All values below are estimates from a machine-learned model of what the named method would give, not calculations or measurements. Some random noise has been added.

In the case of the Cd_Ge-V_Si complex in zincblende Si0.5Ge0.5 (long-range-ordered alloy), the binding energy (positive if they attract) (between neutral defects) from estimated DFT-HSE06 is 2.5 eV.
The table lists the estimated DFT-HSE06 binding energy of the complex (neutral defects, isolated defects minus complex) for a complex of a substitutional Zn impurity and vanadium at an interstitial site in diamond-cubic Ge as about 1.4 eV.
Using estimated DFT-r2SCAN, we find that the interfacial dopant segregation energy for the Lu (hcp)/Si(110) interface with an interstitial Zn atom (remark: an idealized interface) is -2.5 eV.
For a single TeAs2V defect in α-germanium, the total binding energy (neutral cluster relative to all its separate neutral parts, positive if bound) expected from estimated DFT-HSE06 is about 5.6 eV.
The estimated DFT-HSE06 capture energy (drop in energy on adding one neutral interstitial to the neutral cluster) for the complex formed when a single Nb interstitial joins the vacancy-centred InV cluster in α-germanium is 2.40 eV.
The estimated DFT-HSE06 value of the Eb (energy cost of separating the pair) for neutral pair from neutral constituents for a defect pair of a substitutional vanadium impurity at the Si site and the Hf interstitial in orthorhombic N2 O1 Si2 (#36) is 3.0 eV.
Density functional theory with estimated DFT-HSE06 puts the binding energy (positive if they attract) (between neutral defects) for C on Si's site next to Nb on Si's site in diamond cubic Si (Fd-3m) at 1.4 eV.
If estimated DFT-HSE06 is used for P on B's site next to interstitial Ta in BN (F-43m), the resulting binding energy (positive if they attract) (between neutral defects) is 0.4 eV.
In this work, the segregation energy (dopant energy at the best interface site minus that inside the semiconductor) for one H atom in an interstitial position at an interface site in the a-Ga2O3/Si3Ge(001) stack (remark: an idealized interface; a learned potential made the glass) at the estimated DFT-r2SCAN level is about -1.3 eV.
According to estimated DFT-HSE06, the binding energy for neutral pair from neutral constituents (positive if bound) for a complex of an interstitial Zr atom and a substitutional Sn impurity at the Si site in hafnon (HfSiO$_4$) equals 2.79 eV.
At the estimated DFT-HSE06 level, the binding energy Eb (isolated defects minus complex) for neutral defects for the ruthenium–hydrogen complex (Ru_i–H_i) in zinc-blende SiGe (alloy in an ordered configuration) is 1.5 eV.
Going by estimated DFT-HSE06, the binding energy Eb (neutral defects, energy released on pairing) for the Nb_i–F_i center in zinc-blende SiGe (an ordered alloy) should be 1.33 eV.
